Ga8In15Mg3Pt4Zr (Pmmn, No. 59)
functional: ML-DFT (r2SCAN)
product of resistivity and electron mean free path along the least favourable axis: 48.7 ×10⁻¹⁶ Ω m²